Estimates, from a fitted model

# ML-estimated lattice constant a [Å]; ML-estimated melting temperature [K]; ML-estimated Debye temperature Θ_D [K]; ML-estimated bulk modulus [GPa]; ML-estimated formation enthalpy per atom [eV atom⁻¹]
FeSb6Ru (Im-3): 9.43, 1100, 260, 90, -0.15
KCoS2 (P4/nmm): 4.491, 1200, 280, 37.6, -0.84
Ni3Mo3N (Fd-3m): 10.09, 1700, 480, 308, -0.22
In0.3797Al0.5695Ni0.8726Ti0.1782 (Pm-3m): 5.093, 1400, 390, 135, -0.46
Zr0.9Ba0.1O2 (P4_2/nmc): 4.893, 2400, 520, 169, -3.78
CsZnSi (P4/nmm): 4.974, 880, 200, 23.3, -0.13
SmSbIn (P6_3/mmc): 4.704, 1400, 200, 55, -0.84
zircon-type ErAsO4: 7.02, 2000, 440, 143, -2.72
Ti4Co4Si7 (I4/mmm): 7.37, 1800, 620, 177, -0.70
YbSeCl (P4/nmm): 4.158, 1400, 200, 41.4, -2.21
Pb2PtS4 (Fd-3m): 9.33, 1000, 180, 42.1, -0.40
Ge2.14Sb1.996Te4.439Zr0.2Pb0.225 (P-3m1): 4.363, 820, 190, 37.4, -0.23
NaH6Mo (R-3): 6.98, 530, 370, 22.9, 0.00
PrCdAsO (P4/nmm): 4.173, 1700, 280, 81, -1.88
CrFeCdGe (F-43m): 5.818, 1100, 280, 111, 0.03
CeTi2Ga2 (P-3m1): 4.633, 1600, 300, 82, -0.53
Ru2Se9Br6 (I4_1/a): 10.40, 550, 140, 13.6, -0.27
TmSb2Cl2 (P4/nmm): 4.847, 1000, 190, 39.0, -1.39
CeP12Rh4 (Im-3): 8.56, 1600, 510, 157, -0.75
Fe2SeO4 (Fd-3m): 9.51, 1300, 380, 95, -1.34
CsSn5As (P4/mmm): 7.14, 690, 160, 29.1, -0.25
LuNi0.99Fe0.01Sb (F-43m): 6.256, 1800, 310, 106, -0.92
Cd2Re1.98Ir0.02O7 (Fd-3m): 10.56, 1600, 410, 192, -1.55
Ni9W4O3 (P6_3/mmc): 5.925, 1600, 350, 254, -0.45